These calculated values have been blurred a little, so none is exact.

At the approximate r2SCAN+rVV10 level, the work of separation per unit area for a P6/mmm YCu₅ (10-10)/Pbcn BiVO₄ (001) stack (remark: this method failed a lab check: work of separation) is about 2.37 J/m².
Approximate r2SCAN+rVV10 predicts the work of separation per unit area for a Pm-3m YAg (110)/F-43m BN (110) stack (remark: this method failed a lab check: work of separation) to be about 1.18 J/m².
Note that the approximate r2SCAN+rVV10 work of separation per unit area for a Pnma IrGe (001)/Cmcm ZrGe₂ (010) stack is 3.1 J/m².
Note on a Pm-3m NdHg (110)/F-43m ScAuSn (110) stack (remark: this method failed a lab check: work of separation): work of separation per unit area with approximate r2SCAN+rVV10 is about 2.47 J/m².
Result for a R-3m RbNdS₂ (10-14)/P2₁/c As₂Se₃ (010) stack, approximate r2SCAN+rVV10 level, work of separation per unit area: about 0.24 J/m².
We consider R-3m Ge4As2Te7(0001) on Cmcm BaPdS2(110), for which the approximate r2SCAN+rVV10 work of separation per unit area is about 0.24 J/m².
When a P2₁/m Bi₂In₄S₉ (100)/P-42₁m BaTe₃ (001) stack is treated with approximate r2SCAN+rVV10, the work of separation per unit area is about 0.3 J/m².
Based on approximate r2SCAN+rVV10, the work of separation per unit area for a R-3m BaSiF₆ (10-10)/Pca2₁ ZrO₂ (100) stack is estimated at about 0.81 J/m².
Property: work of separation per unit area; system: C2/m NbTe2(10-1) on Ia-3 Dy2O3(110) (remark: this method failed a lab check: work of separation); approximate r2SCAN+rVV10 value: about 1.12 J/m².
